Machine-learning estimates for real and hypothetical materials (not simulated directly):

| crystal | theory | remark | density (d) [g/cm³] |
|---|---|---|---|
| Zn–Ga–In–Hf–O glass (18.5 at.% Zn, 13.3 at.% Ga, 7.3 at.% In, 3.9 at.% Hf and 57.1 at.% O) | ML-r²SCAN+rVV10 | a learned potential made the glass | 6.2 |
| amorphous Al54Se46 oxide | ML-r²SCAN+rVV10 | a learned potential made the glass | 3.7 |
| Zn–W–Ge–O glass (23 at.% Zn, 8 at.% W, 7.3 at.% Ge and 61.7 at.% O) | ML-r²SCAN+rVV10 | a learned potential made the glass | 5.7 |
| amorphous Fe87P7Sr6 | ML-r2SCAN | a learned potential made the glass | 6.8 |
| Ta–Ge–Si–Zr–O glass (13.1 at.% Ta, 11.5 at.% Ge, 3.7 at.% Si, 2.8 at.% Zr and 68.8 at.% O) | ML-r²SCAN+rVV10 | a learned potential made the glass | 5.4 |
| Si–Al–Ca–O glass (27.7 at.% Si, 4.6 at.% Al, 2.8 at.% Ca and 65 at.% O) | ML-r²SCAN+rVV10 | a learned potential made the glass | 2.4 |
| amorphous Se88Mg12 oxide | ML-r²SCAN+rVV10 | a learned potential made the glass | 4.1 |
| amorphous Ge40Ir27Zr24Hf9 oxide | ML-r²SCAN+rVV10 | a learned potential made the glass | 5.9 |
| amorphous Si45Al45Hf10 oxide | ML-r²SCAN+rVV10 | a learned potential made the glass | 3.3 |
| MoWBN glass (atomic ratio Mo:W:B:N = 41:17:33:9) | ML-r2SCAN | a learned potential made the glass | 10.6 |
| amorphous Ta58Bi34Ca8 oxide | ML-r²SCAN+rVV10 | a learned potential made the glass | 7.9 |
| Mg–Si–O glass (22 at.% Mg, 18.7 at.% Si and 59.3 at.% O) | ML-r²SCAN+rVV10 | a learned potential made the glass | 2.8 |
| amorphous Co66Ba17Fe17 | ML-r2SCAN | a learned potential made the glass | 6.8 |
| amorphous Hf96Al4 oxynitride with 11% N | ML-r²SCAN+rVV10 | a learned potential made the glass | 9.5 |
| Zr–Al–Sr–O glass (26.6 at.% Zr, 5 at.% Al, 3.9 at.% Sr and 64.5 at.% O) | ML-r²SCAN+rVV10 | a learned potential made the glass | 5.1 |
| MoK glass (atomic ratio Mo:K = 92:8) | ML-r2SCAN | a learned potential made the glass | 8.9 |
| Al–In–O glass (28.8 at.% Al, 11.2 at.% In and 60 at.% O) | ML-r²SCAN+rVV10 | a learned potential made the glass | 4.3 |
| GeSbTe glass (atomic ratio Ge:Sb:Te = 17:9:74) | ML-r²SCAN+rVV10 | a learned potential made the glass | 5.6 |
| SbTe glass (atomic ratio Sb:Te = 29:71) | ML-r²SCAN+rVV10 | a learned potential made the glass | 5.9 |
| CuCoSi glass (atomic ratio Cu:Co:Si = 83:9:8) | ML-r2SCAN | a learned potential made the glass | 8.5 |
| amorphous Si36Cu34Y30 oxynitride with 48% N | ML-r²SCAN+rVV10 | a learned potential made the glass | 4.5 |
| GeTeSeS glass (atomic ratio Ge:Te:Se:S = 26:8:61:5) | ML-r²SCAN+rVV10 | a learned potential made the glass | 4.2 |
| Hf–Si–Al–O glass (30.5 at.% Hf, 2 at.% Si, 1 at.% Al and 66.5 at.% O) | ML-r²SCAN+rVV10 | a learned potential made the glass | 8.9 |
| amorphous Ti47Sr31Si22 oxide | ML-r²SCAN+rVV10 | a learned potential made the glass | 3.8 |
| amorphous Al75Pb15Zr10 oxide | ML-r²SCAN+rVV10 | a learned potential made the glass | 4.4 |
| SnTeSe glass (atomic ratio Sn:Te:Se = 9:12:79) | ML-r²SCAN+rVV10 | a learned potential made the glass | 4.6 |
| amorphous Y46Si34Nb20 oxide | ML-r²SCAN+rVV10 | a learned potential made the glass | 4.3 |
| amorphous Si67La23B10 oxynitride with 14% N | ML-r²SCAN+rVV10 | a learned potential made the glass | 3.5 |
| Si–La–O glass (27.6 at.% Si, 6.9 at.% La and 65.5 at.% O) | ML-r²SCAN+rVV10 | a learned potential made the glass | 3.2 |
| Ti–Hf–O glass (25 at.% Ti, 8.3 at.% Hf and 66.7 at.% O) | ML-r²SCAN+rVV10 | a learned potential made the glass | 5.4 |
| BiSiTeSe glass (atomic ratio Bi:Si:Te:Se = 14:41:27:18) | ML-r²SCAN+rVV10 | a learned potential made the glass | 4.4 |
| FeNiHf glass (atomic ratio Fe:Ni:Hf = 79:17:4) | ML-r2SCAN | a learned potential made the glass | 8.3 |